Surrogate-model predictions

## tetragonal ZnF₂(101) on a rhombohedral NaBiO₃(0001) substrate
ML-r2SCAN+rVV10 results
W_sep: 0.44 J m⁻²

## tetragonal HgCdTe₂(100) [zincblende (110)] on an orthorhombic SrHfO₃(001) substrate
ML-r2SCAN+rVV10 results
W_sep: 0.66 J m⁻²